According to ML-r2SCAN meta-GGA, ZrRu2 on diamond(001) has an interface energy E_int of 3.45 J/m2.
At the ML-r2SCAN meta-GGA level, a HfNi2Si2 contact on β-Ga2O3(001) shows an interface energy E_int of 0.13 J/m2.
According to ML-r2SCAN meta-GGA, an Au2Bi contact on AlGaSb2(110) has an interface energy E_int of 0.28 J/m2.
At the ML-r2SCAN meta-GGA level, VIr on BeTe(001) shows an interface energy E_int of 1.50 J/m2.
At the ML-r2SCAN meta-GGA level, Ti3Pd5 on BeTe(110) shows an interface energy E_int of 0.50 J/m2.
At the ML-r2SCAN meta-GGA level, Ni2B on ZnS(110) shows an interface energy E_int of 1.67 J/m2.
At the ML-r2SCAN meta-GGA level, ZrNi on F-terminated diamond(110) shows an interface energy E_int of -4.00 J/m2.
At the ML-r2SCAN meta-GGA level, a LaPt5 contact on c-BN(110) shows an interface energy E_int of 3.48 J/m2.
At the ML-r2SCAN meta-GGA level, a PtBi2 contact on 6H-SiC(0001) shows an interface energy E_int of 1.31 J/m2.
According to ML-r2SCAN meta-GGA, Hf5Si3 on SiGe(110) has an interface energy E_int of 0.96 J/m2.
According to ML-r2SCAN meta-GGA, a LaCu2 contact on GaSb(110) has an interface energy E_int of -1.01 J/m2.
According to ML-r2SCAN meta-GGA, a Hf5Ga3 contact on In2AsP(110) has an interface energy E_int of -0.28 J/m2.
According to ML-r2SCAN meta-GGA, a ScP contact on BAs(110) has an interface energy E_int of 1.05 J/m2.
At the ML-r2SCAN meta-GGA level, TiSi2 on ZnO(10-10) shows an interface energy E_int of -0.30 J/m2.
According to ML-r2SCAN meta-GGA, a NiSb2 contact on c-BN(110) has an interface energy E_int of 3.75 J/m2.
According to ML-r2SCAN meta-GGA, a RhTe contact on Ga2AsP(001) has an interface energy E_int of 0.56 J/m2.
According to ML-r2SCAN meta-GGA, a MoB contact on ZnO(000-1) has an interface energy E_int of 1.21 J/m2.
According to ML-r2SCAN meta-GGA, GdB6 on AlGaN2(000-1) has an interface energy E_int of 1.19 J/m2.
According to ML-r2SCAN meta-GGA, an ErPt2 contact on 4H-SiC(0001) has an interface energy E_int of 1.19 J/m2.
According to ML-r2SCAN meta-GGA, an YGa2 contact on Ga2AsSb(001) has an interface energy E_int of 0.29 J/m2.
At the ML-r2SCAN meta-GGA level, a Ti3Ga contact on O-terminated diamond(111) shows an interface energy E_int of -6.62 J/m2.
According to ML-r2SCAN meta-GGA, LaIr2 on Si(001) has an interface energy E_int of -0.27 J/m2.
According to ML-r2SCAN meta-GGA, a Rh contact on 3C-SiC(110) has an interface energy E_int of 0.71 J/m2.
According to ML-r2SCAN meta-GGA, Cr3Ge on 6H-SiC(000-1) has an interface energy E_int of 2.51 J/m2.